## MgSc$_{2}$Se$_{4}$ (magnesium scandium selenide) in Fd$\bar{3}$m, (111) face, from the bulk band edges
ML-r2SCAN+rVV10 results
ionization potential (IP): 5.35 eV